Rough figures, taken from calculations and perturbed at random.

The value we adopt for the approximate HSE06 migration barrier Em in the [0 0 1] direction of Al diffusing interstitially in β-Si3N4 (charge state +1) is 0.57 eV.
The approximate r²SCAN+rVV10 data give the interfacial work of separation for the polar orthorhombic hafnia-type ZrO2(110)/Fe(110) interface (remark: this method failed a lab check: a work of adhesion's change between two substrates) as about 2.0 J m-2.
Our approximate r²SCAN+rVV10 with HSE06 band edges estimate of the valence band offset of ZrS3 with respect to HgI2 for HgI2 on ZrS3 (remark: this method failed a lab check: barrier for holes) is -0.2 eV.
For the association energy (positive means attraction) for C_O²⁺ + Ga_Zr⁻ -> (C_O–Ga_Zr)⁺ for the C_O-Ga_Zr complex in monoclinic ZrO2 (P21/c, monoclinic), the approximate PBE0 value is about 2.46 eV.
